Neural-network predictions for possibly hypothetical materials (not calculations)

ML-r2SCAN+rVV10 predicts that a (1 0 0)-oriented Sm2(SN2)3 surface (No. 12) (remark: 4f levels left out) has an ionization energy of 5.88 eV.
ML-DFT (r2SCAN) gives a (1 0 0)-oriented LiTm4Ag3Te2Se6 surface (No. 44) (remark: 4f levels left out) an ionization energy of 5.22 eV.
ML-r2SCAN+U+rVV10 gives the (001) surface of V2SiO5 (P-1) an ionization energy of 5.22 eV.
ML-r2SCAN+U+rVV10 gives a (1 1 -2)-oriented Ba5BeTa24O66 surface (No. 5) an ionization energy of 6.70 eV.
ML-DFT (r2SCAN) predicts that a (1 0 0)-oriented SrCaCo4O8 surface (No. 4) has an ionization energy of 4.28 eV.
ML-DFT (r2SCAN) predicts that the (0 1 0) surface of Ca2PbO4 (dicalcium lead tetraoxide) (No. 64) has an ionization energy of 5.37 eV.
ML-DFT (r2SCAN) predicts that a (0 1 0)-oriented In3GaAs4 surface (No. 8) has an ionization energy of 5.13 eV.
ML-DFT (r2SCAN) predicts that a (1 1 -2)-oriented Nd2InBO6 surface (No. 14) (remark: 4f levels left out) has an ionization energy of 6.05 eV.
ML-r2SCAN+U+rVV10 gives a (0001)-oriented CsCdUBr6 surface (No. 149) an ionization energy of 3.68 eV.
ML-r2SCAN+rVV10 predicts that a (1 1 -2)-oriented CsSr4YAs4 surface (No. 12) has an ionization energy of 3.03 eV.
ML-DFT (r2SCAN) gives a (3 1 0)-oriented Y2GeSe4 surface (No. 227) an ionization energy of 4.81 eV.
ML-r2SCAN+U+rVV10 predicts that a (0 0 1)-oriented WSiO5 surface (No. 85) has an ionization energy of 8.93 eV.